## PbGa2O4 in C2
ML-r2SCAN shifted to the HSE06 gap results
long-wavelength limit of the optical refractive index n∞: 1.96

## C12H18CdN10O10As2 in P-1
ML-r2SCAN+rVV10 shifted to the HSE06 gap results
long-wavelength limit of the optical refractive index n∞: 1.73

## Al(NH3)2Cl3 in P6_3mc
ML-r2SCAN shifted to the HSE06 gap + spin-orbit coupling results
long-wavelength limit of the optical refractive index n∞: 1.64

## ScAl7O12 in R3c
ML-r2SCAN shifted to the HSE06 gap + spin-orbit coupling results
long-wavelength limit of the optical refractive index n∞: 1.76

## RbRuF6 in R-3m
ML-r2SCAN shifted to the HSE06 gap results
long-wavelength limit of the optical refractive index n∞: 1.61

## BaAl2O4 in C2
ML-r2SCAN shifted to the HSE06 gap results
long-wavelength limit of the optical refractive index n∞: 1.66

## La2CuScS5 in Cmc2_1
ML-r2SCAN shifted to the HSE06 gap results
long-wavelength limit of the optical refractive index n∞: 2.78

## MgFe2PdO6 in I-42m
ML-r2SCAN+U shifted to the HSE06 gap results
long-wavelength limit of the optical refractive index n∞: 2.54